Machine-learning estimates, not calculations

estimated r2SCAN gives P migration by the interstitial mechanism in GaSb (F-43m) (zinc-blende, charge -1) an energy barrier for diffusion (excluding formation) of 0.67 eV.
ML-predicted r2SCAN gives the +2 state of Be interstitial in CaF2 (fluorite-type) a migration enthalpy of 0.97 eV.
ML-predicted HSE06 gives Nb on interstitial sites [+4] in SiC (4H) a kinetic barrier to long-range diffusion of 2.33 eV.
surrogate r2SCAN gives the O_C–V_C complex carrying total charge +2 in C (diamond-cubic) an activation energy for migration of 6.85 eV.